Estimates, from a fitted model

For each compound: ML-estimated lattice constant c [nm]; ML-estimated shear modulus [gigapascals]
Tl2V6Se6 (P63/m) 0.4148 27.1
LaAgCdP2 (P-3m1) 0.756 35.5
RbCoPF6 (P42/mnm) 0.846 14.2
BaB6Pt12 (R-3m) 1.026 75
tetragonal B2 Ru1 Sc2 (P4/mbm, #127) 0.3414 107
rhombohedral Ge0.11Sn0.89Te (R3m, #160) 1.294 18.0
tetragonal Ba1 F1 Mo1 Se1 (P4/nmm, #129) 1.058 31.1
hexagonal Cu1 Ge1 Nd1 (P63mc, #186) 0.751 46.1
tetragonal Er1 S4 (P4/mcc, #124) 0.704 23.9
tetragonal Mn3Si0.09P0.91 (I-4, #82) 0.4627 70
tetragonal Pt1 Si3 Yb1 (I4mm, #107) 1.065 57
rhombohedral C6 Cs12 Mo1 N3 (R3m, #160) 1.349 5.2
rhombohedral Cu1 F6 Ge1 (R-3, #148) 1.189 24.7
rhombohedral Tl0.92Cs0.08NbF6 (R-3, #148) 0.942 8.1
tetragonal B2 Co5 Si1 (I4/mcm, #140) 0.908 95
hexagonal Ce3 Ni1 S7 Sc1 (P63, #173) 0.723 32.3
trigonal As2 Eu1 Mg2 (P-3m1, #164) 0.730 37.0
hexagonal Ge1 Ho2 Li3 Tb3 (P-62m, #189) 0.670 23.4
PdCd2 (P63/mmc) 0.4889 26.3
hexagonal P1 Rb1 Zn1 (P63/mmc, #194) 1.032 26.4
F6Li0.97Na0.03Nb (R-3) 1.582 16.6
tetragonal Al4 Cu8 Ge5 N8 S16 (P42/mmc, #131) 0.999 29.0
HoO2 (P6/mmm) 0.587 76
hexagonal Er1 S2 (P6/mmm, #191) 0.644 47.8
rhombohedral O6 Pd12 Sr1 (R-3m, #166) 0.883 44.2
tetragonal Cr3 O1 Si1 (I4/mcm, #140) 0.854 94
tetragonal SiH6C2S (P41212, #92) 0.877 4.61
rhombohedral FeCuSe0.03O1.97 (R-3m, #166) 1.885 45.1
tetragonal CaFe2As1.78P0.22 (I4/mmm, #139) 1.177 30.2
tetragonal Er2 O2 Ta1 (I4/mmm, #139) 1.013 76
hexagonal Ce1 Ni1 Ti4 (P6/mmm, #191) 0.4702 28.4
Cu0.5397Ag0.0953Ga0.61Ge0.38S2 (I-42d) 1.060 29.3